A fitted model's guesses (not simulated directly):

Calculations on monoclinic Cs2Cd5SnSe8 (C2/c, monoclinic) with ML-r²SCAN+rVV10 shifted to the HSE06 gap yield an E_onset (direct absorption, α = 1/μm) of 1.98 eV. With ML-r²SCAN+U, we obtain for β-cobalt tetraborate (at 300 K) a 50% quantile of the κL-weighted phonon frequency distribution of 110 cm⁻¹.